According to ML-r²SCAN+rVV10, C3H9Li2NO7S (P-1) has a valence-band hole effective mass of 20 mₑ.
According to ML-r²SCAN, the (110) surface of RuAg (Pm-3m) has a H adsorption energy (r2SCAN) of -0.6 eV.
At the ML-r²SCAN level, Lu3AlGaSi4Pt3 (Pnma) shows a bulk modulus B of 135 GPa.
According to ML-r²SCAN, YMgCu2Ni2Pd2 (Immm) has an E_form of -0.3 eV per atom.
At the ML-r²SCAN level, a-SiO2/(Ta,La)O_x/a-HfO2 (Ta:La = 75:25 in the interlayer) (remark: a learned potential made the glass; this method failed a lab check; the HfO2 is largely crystalline) shows a gate threshold voltage shift of -0.26 V.
According to ML-r²SCAN+rVV10, the Zr (0001)–Ti-terminated Ti2SC (0001) interface (remark: this method failed a lab check) has a work of separation (WoS) of 3.9 J/m2.
At the ML-r²SCAN level, melt-quenched amorphous Si0.46B0.28La0.22Zr0.04O0.875N0.583 (remark: a learned potential made the glass) shows an ε(0) of 11.
According to ML-r²SCAN+rVV10, the Na (110)–K-terminated KMgF3 (001) interface (remark: this method failed a lab check) has a work of separation (WoS) of 0.2 J/m2.
According to ML-r²SCAN, Ca5CoFe4 (P4/mmm) has a Drude plasma energy ħΩ_p of 2.7 eV.
According to ML-r²SCAN, Cs3SiTe3 (C2/c) has a r2SCAN electronic dielectric constant of 4.5.
At the ML-r²SCAN+rVV10 with HSE06 band edges level, the orthorhombic SiS2 (010)/cubic GaAs (110) heterojunction, lattice match 2 shows an E_v(SiS2) - E_v(GaAs) of -1.8 eV.
According to ML-HSE, AgHgGaTe3 (I-42d) has an E_form of -0.3 eV per atom.
At the ML-DD-r²SCANH level, SrSO4 (P213) shows an estimated VBM–CBM gap of 10.4 eV.
At the ML-HSE level, the Te vacancy (V_Te) in YScTe2SeS (P-1) (remark: further charges may be stable) shows a transition level ε(0/+1) measured from the VBM of 0.3 eV.
At the ML-r²SCAN level, the (106) surface of V4Ru3Rh (P4/mmm) shows a surface energy per unit area of 2.6 J/m2.
According to ML-r²SCAN+rVV10, melt-quenched amorphous (MgO)0.451(In2O3)0.159(ZnO)0.329(Ga2O3)0.061 (remark: a learned potential made the glass) has a density of 5.1 g/cm³.
At the ML-r²SCAN+rVV10 level, the neutral Ca vacancy (V_Ca) in Ca2BeZnBi4 (I-4m2) (μ_Ca at the Ca-rich limit) shows a defect formation energy of 2.8 eV.
At the ML-r²SCAN+rVV10 level, cubic CaO (100) on top of orthorhombic Gd3NbO7 (010) (remark: this method failed a lab check) shows a work of interfacial separation of 0.8 J/m2.
At the ML-r²SCAN+U level, one vanadium and one oxygen atom with their lattice sites swapped in Nb2V16O41 (C2/m) (charge: 0) shows an antisite pair formation energy (nearby sites) of 6.0 eV.
At the ML-r²SCAN level, YGaO3 (P-1) shows an ε_s of 11.
According to ML-r²SCAN+rVV10, Ru2P2Se (P21) has an E_form of -0.6 eV per atom.
According to ML-r²SCAN+rVV10, CuZn(110) on Sr-ended SrSnO3(010) (orthorhombic perovskite structure) (remark: this method failed a lab check) has a work of separation (WoS) of 0.8 J/m2.
According to ML-HSE, Ni3MoO6 (C2/c) has an estimated VBM–CBM gap of 2.7 eV.
According to ML-r²SCAN+rVV10 with HSE06 band edges, δ-Ni2Si (100)/cubic BaSe (100) (remark: this method failed a lab check) has a barrier height Φ_Bn of 0.8 eV.